A fitted model's guesses for materials that may not exist (not simulated directly):

Mn3(BO3)(OH)3 (space group P1); ML-r2SCAN meta-GGA; effective mass of holes 9.9 m0
monoclinic Sc₆S₃N₂O₃ (space group P2₁/c); ML-r2SCAN meta-GGA; effective mass of holes 0.98 m0
rhombohedral PrOF; ML-r2SCAN meta-GGA; effective mass of holes 3.18 m0
rhombohedral Li₂PbO₆H₆ (space group R3̄); ML-r2SCAN+rVV10; effective mass of holes 4.1 m0
monoclinic TiAlY₃Te₇ (space group P2₁/m); ML-r2SCAN meta-GGA; effective mass of holes 1.86 m0
triclinic BaK₂Br₆ (space group P1̄); ML-r2SCAN+rVV10; effective mass of holes 3.7 m0
monoclinic MgLa₂TeO₆ (space group C2/m); ML-r2SCAN meta-GGA; effective mass of holes 1.57 m0
orthorhombic Cu₂LiTlI₄ (space group I222); ML-r2SCAN+rVV10; effective mass of holes 1.30 m0
C22H24N2O18 (space group P-1); ML-r2SCAN+rVV10; effective mass of holes 11.1 m0
triclinic W₃Mo₃Tl₄O₂₄ (space group P1); ML-r2SCAN+U; effective mass of holes 8.2 m0
Bi7ScSb8O32 (space group C2); ML-r2SCAN meta-GGA; effective mass of holes 3.4 m0
orthorhombic Ba₂HgB₂O₆ (space group Aea2); ML-r2SCAN meta-GGA; effective mass of holes 2.67 m0
Mg3Cr2Ge4W9O42 (space group Ia-3d); ML-r2SCAN+U; effective mass of holes 10.3 m0
KLuZrO4 (space group P-421m); ML-r2SCAN meta-GGA; effective mass of holes 3.6 m0
orthorhombic KH₃S (space group Pmc2₁); ML-r2SCAN+rVV10; effective mass of holes 1.99 m0
tetragonal TiAg₂Tl₂S₄ (space group I4̄2m); ML-r2SCAN+rVV10; effective mass of holes 1.02 m0
monoclinic UCr₂K₂S₆ (space group C2/m); ML-r2SCAN+rVV10; effective mass of holes 8.6 m0
rhombohedral CrAl₃Mg₂Se₈ (space group R3̄m); ML-r2SCAN meta-GGA; effective mass of holes 1.33 m0
Rb7ZnTe3I15 (space group I4/mmm); ML-r2SCAN+rVV10; effective mass of holes 2.18 m0
cubic Ni₃Zr₃As₄ (space group I4̄3d); ML-r2SCAN meta-GGA; effective mass of holes 2.23 m0
monoclinic C₅H₇Cl₃P₂O (space group P2₁/c); ML-r2SCAN+rVV10; effective mass of holes 7.4 m0
orthorhombic NiSr₃O₄ (space group Pnnm); ML-r2SCAN+U+rVV10; effective mass of holes 3.00 m0
triclinic RhPdF₆ (space group P1̄); ML-r2SCAN+rVV10; effective mass of holes 4.0 m0
In3SCl7 (space group P3m1); ML-r2SCAN+rVV10; effective mass of holes 6.1 m0
monoclinic CrBrF₆ (space group P2₁); ML-r2SCAN+rVV10; effective mass of holes 23.0 m0
SrCaBN2Cl (space group R3m); ML-r2SCAN meta-GGA; effective mass of holes 5.0 m0
tetragonal ZnULaLiF₁₂ (space group P4/mnc); ML-r2SCAN+U; effective mass of holes 5.9 m0
hexagonal Zr₄Sr₃RaO₁₂ (space group P6₃mc); ML-r2SCAN meta-GGA; effective mass of holes 3.5 m0
KZnMnCl5 (space group C2/c); ML-r2SCAN+U+rVV10; effective mass of holes 4.4 m0
monoclinic W₂LaRbO₈ (space group C2/m); ML-r2SCAN+rVV10; effective mass of holes 4.5 m0
Ac2Ca3O6 (space group P-1); ML-r2SCAN meta-GGA; effective mass of holes 2.36 m0
CaTi(PO4)2 (space group C2); ML-r2SCAN meta-GGA; effective mass of holes 3.8 m0